Estimated by a model fitted to DFT

A magnesium substitutional on aluminum next to an antimony substitutional on aluminum in theta-Al2O3 (#12) was studied in ML-HSE06, where its binding energy (> 0 is attractive) for Fermi energy at mid-gap equals 1.09 eV.

A copper substitutional on hafnium next to sodium in an interstitial position in monoclinic HfO2 (#14) was studied in ML-estimated HSE06, where its binding energy (> 0 is attractive) for Cu_{Hf}′′ + Na_{i}^• ⇌ (Cu_{Hf}-Na_{i})′ equals 1.52 eV.

A beryllium substitutional on gallium next to an yttrium substitutional on gallium in beta-Ga2O3 was studied in ML-HSE06, where its binding energy (> 0 is attractive) for Be_{Ga}^× + Y_{Ga}^× ⇌ (Be_{Ga}-Y_{Ga})^× equals 0.31 eV.

Within ML-predicted HSE06, a tungsten substitutional on boron next to fluorine in an interstitial position in hexagonal BN is found to have a binding energy (> 0 is attractive) for neutral defects of 5.14 eV.